compound; space group; system; method; remark; (1+/0) thermodynamic transition level below the conduction band edge [eV]
calcium monotelluride; Fm-3m; Te-site Cl; ML-DD-RSH-CAM; further charges may be stable; 0.02
YIrF6; R-3; O on F's site; ML-HSE06; further charges may be stable; 4.04
ordered W0.5Mo0.5O3; Amm2; W-site Al; ML-DD-RSH-CAM; further charges may be stable; 2.40
CuBS2; I-42d; Fe on Cu's site; ML-DD-RSH-CAM; further charges may be stable; 1.48
As2HgO6; P-31m; interstitial As; ML-HSE06; further charges may be stable; 0.00
gallium(III) fluoride; Cmcm; interstitial Ga; ML-HSE06; further charges may be stable; 0.95
ordered Ba0.5Ca0.5Ga2O4; P-31m; O-site Cl; ML-r2SCAN with HSE06 band edges; further charges may be stable; 0.40
Mn4TeSe3; R3m; In on Mn's site; ML-r2SCAN+rVV10 with HSE06 band edges; further charges may be stable; 1.01
Ca2SiSe4; Pnma; Mo on Ca's site; ML-HSE06; further charges may be stable; 2.22
orthorhombic CaGe2O5; -; Ge-site Co; ML-r2SCAN with HSE06 band edges; further charges may be stable; 4.01
MgZn4O5; P3m1; Cl on O's site; ML-r2SCAN with HSE06 band edges; further charges may be stable; 0.05
nickel(IV) oxide; P-3m1; Ni-site Gd; ML-HSE06; "further charges may be stable; 4f levels left out"; 0.89
As4CdGa4Se; R3m; Cd-site In; ML-HSE06; further charges may be stable; 0.00
HfSe3Tl2; P21/m; Hf-site As; ML-HSE06; further charges may be stable; 0.93
EuPRbSe4; P21/m; Eu on the P site; ML-r2SCAN+rVV10 with HSE06 band edges; further charges may be stable; 1.15
O4S3Sc4; Amm2; S on the Sc site; ML-DD-RSH-CAM; further charges may be stable; 1.95